compound  symmetry  system  method  average electron effective mass [m0]
PtPaZr2O8 (platinum protactinium zirconium oxide)  I-4, No. 82  -  ML-r2SCAN  6.8
Mg2MoO5 (magnesium molybdenum oxide)  C2/c, No. 15  -  ML-r2SCAN  2.31
TmIn2O4Cl  P-4m2, No. 115  -  ML-r2SCAN  0.33
Ni2S2O7  Pnnm  -  ML-r2SCAN  18.7
Er4Al2S9 (erbium aluminum sulfide)  P63cm, No. 185  carriers: electrons  ML-HSE06 with spin-orbit coupling where it matters, over all directions  0.85
MgNiZrO4 (magnesium nickel zirconium oxide)  P1, No. 1  -  ML-r2SCAN+U  6.2
MnB4O7  Pmn21  -  ML-r2SCAN+U  9.5
NaIO2  P21/c, No. 14  -  ML-r2SCAN  1.21
TmInSiO5  Pnma, No. 62  -  ML-r2SCAN  0.42
Cs2TlBiW2S8  P-1, No. 2  -  ML-r2SCAN+rVV10  2.35
LiAgMgCl4 (lithium silver magnesium chloride)  Imma, No. 74  -  ML-r2SCAN  0.42
GaBe2InO6 (gallium beryllium indium oxide)  R3, No. 146  -  ML-HSE06 with spin-orbit coupling where it matters, over all directions  0.70
K2BeF4 (potassium beryllium fluoride)  Pnma, No. 62  -  ML-r2SCAN+rVV10  0.59
Na2Ca3Cl8 (sodium calcium chloride)  C2/m, No. 12  -  ML-r2SCAN+rVV10  0.56
KBe2AlF8 (potassium beryllium aluminum fluoride)  P21/m, No. 11  -  ML-r2SCAN  0.64
Mg5TeSe4  R-3m  -  ML-r2SCAN  0.30